compound  theory  remark  work of separation per unit area [J/m2]
film of V<sub>2</sub>AlC(0001) [P6<sub>3</sub>/mmc] on Nb<sub>5</sub>Ge<sub>3</sub>(110) [I4/mcm]  ML-r2SCAN+rVV10  this method failed a lab check  4.7
Fm-3m BaSe(100) on Pm-3m AuZn(110)  ML-r2SCAN+rVV10  this method failed a lab check  0.8
film of MgO(100) [Fm-3m] on RbLaSe<sub>2</sub>(10-14) [R-3m]  ML-r2SCAN+rVV10  this method failed a lab check  0.5
F-43m AlSb(100) on Fd-3m MgSc2S4(100)  ML-r2SCAN+rVV10  this method failed a lab check  1.3
film of Al<sub>2</sub>O<sub>3</sub>(01-12) [R-3c] on Si<sub>3</sub>Ge(210) [P-4m2] [diamond structure (310)]  ML-r2SCAN+rVV10  this method failed a lab check  1.1
film of AlInN<sub>2</sub>(110) [Pmc2<sub>1</sub>] [wurtzite (10-10)] on Hf<sub>3</sub>Si<sub>2</sub>(100) [P4/mbm]  ML-r2SCAN+rVV10  this method failed a lab check  3.4
film of IrSi(101) [Pnma] on Cd<sub>2</sub>GeAs<sub>4</sub>(100) [Pnma]  ML-r2SCAN+rVV10  this method failed a lab check  1.7
film of NaCl(110) [Fm-3m] on ZrTe(10-10) [P-6m2]  ML-r2SCAN+rVV10  this method failed a lab check  0.3
film of PtSi(101) [Pnma] on AlN(11-20) [P6<sub>3</sub>mc]  ML-r2SCAN+rVV10  this method failed a lab check  2.0
film of TiH<sub>2</sub>(101) [I4/mmm] on CuGaSe<sub>2</sub>(110) [I-42d]  ML-r2SCAN+rVV10  this method failed a lab check  0.9
Imma BaAg2(011) on Fm-3m Al(111)  ML-r2SCAN+rVV10  this method failed a lab check  1.3
film of BaSnO<sub>3</sub>(100) [Pm-3m] on NdOCl(001) [P4/nmm], lattice match 2  ML-r2SCAN+rVV10  this method failed a lab check  0.5